Estimates, from a fitted model

For each compound: ML-estimated band gap [electron volts]; ML-estimated heat of formation [eV/atom]; ML-estimated Debye temperature θ_D [kelvin]; ML-estimated point of fusion [kelvins]
Yb0.1In0.9Cu0.96Te2: 1.02, -0.39, 188, 1042
Ge0.47TePb0.53: 0.49, -0.28, 150, 834
In(CuSe)3: 0.93, -0.39, 215, 1136
KAlSn2S6: 2.67, -0.9, 225, 1036
rubidium tetrachloropalladate: 1.94, -1.6, 163, 753
Al0.8In0.2S: 2.59, -1.1, 269, 1200
CrBi1.84Y0.16I2O11: 2.51, -1.0, 241, 912
EuIr4In1.97Sn0.03Ge4: 0.23, -0.54, 268, 1630
Cs2Sb3As3O13 (P-1): 3.61, -1.6, 236, 1028
Sr3FeS4F: 1.41, -2.2, 295, 1567
KLiAs2H2S7: 2.46, -0.47, 215, 545
Be(InTe2)2: 1.51, -0.41, 188, 1088
NaNdBi2O5: 2.77, -2.0, 272, 1383
Ca9Fe3Ru2S12Br9: 1.42, -1.6, 230, 1195
AlZnAsO: 1.97, -1.4, 363, 1662
GdIO4: 4.21, -1.9, 291, 1386
BaErCuSe3 (Cmcm): 1.99, -1.8, 223, 1558
Ba3Cr2(PS4)4: 2.16, -1.1, 240, 1254
Eu2B5Br0.7Cl0.3O9: 3.57, -2.9, 435, 1367
Ga2CdGeSe6 (Fdd2): 2.30, -0.64, 217, 1071
AgMg2GaSe4: 2.45, -1.0, 226, 1285
GdCrSiO5: 3.86, -3.2, 560, 2183
Na0.05K0.95Ag2PS4: 2.91, -0.59, 222, 970
RbCaBr3: 6.45, -2.3, 161, 970